Approximate values from a learned model for real and hypothetical materials

Formula & Space group & System & Theory & Remark & ε(1+/0) − E_v [eV] \\
\hline
Ba1 O3 & Aea2 & carbon-on-oxygen substitution & ML-DFT-HSE06 & further charges may be stable & 1.29 \\
Sr3Ce2ZrAs6 & C2/m & Fe on Ce's site & ML-r2SCAN+rVV10 with HSE06 band edges & further charges may be stable & 0.27 \\
Ga1 N1 O3 Zn3 & P3m1 & cobalt-on-zinc substitution & ML-DFT-HSE06 & further charges may be stable & 0.81 \\
Cs1 Na1 Te1 & P4/nmm & fluorine-on-tellurium substitution & ML-DFT-HSE06 & further charges may be stable & 2.24 \\
Na2WS4 & P-3 & Cl on S's site & ML-r2SCAN with HSE06 band edges & further charges may be stable & 1.75 \\
In1 Li1 S1 Te1 & Cc & tin-on-indium substitution & ML-DD-RSH-CAM & further charges may be stable & 2.11 \\
chalcopyrite CdSiSb₂ & - & aluminum-on-cadmium substitution & ML-DFT-HSE06 & further charges may be stable & 0.95 \\
BiB₃O₆ (BIBO) & P2₁/c & fluorine-on-oxygen substitution & ML-r2SCAN with HSE06 band edges & further charges may be stable & 3.83 \\
Na1 Sb1 Se2 & Pbca & selenium vacancy & ML-DD-RSH-CAM & further charges may be stable & 0.85 \\
Ag2 Ba1 O2 & I4₁/amd & chlorine-on-oxygen substitution & ML-DFT-HSE06 & further charges may be stable & 2.35 \\
HfMo₂O₈ (hafnium molybdate) & C2/c & hydrogen interstitial & ML-DD-RSH-CAM & further charges may be stable & 3.69 \\
Cd1 K2 O2 & Pmc2₁ & indium-on-cadmium substitution & ML-DFT-HSE06 & further charges may be stable & 2.49 \\
SrF2 & Pnma & F vacancy & ML-r2SCAN with HSE06 band edges & further charges may be stable & 7.33 \\
Al4 As4 Be1 Te1 & Pmn2₁ & arsenic vacancy & ML-DD-RSH-CAM & further charges may be stable & 1.36 \\
C₃₄H₂₈N₆O₂ & P1̄ & magnesium-on-carbon substitution & ML-r2SCAN with HSE06 band edges & further charges may be stable & 1.18 \\
Ge1 Se2 Sr4 & I4̄2d & antimony-on-germanium substitution & ML-r2SCAN+rVV10 with HSE06 band edges & further charges may be stable & 1.31 \\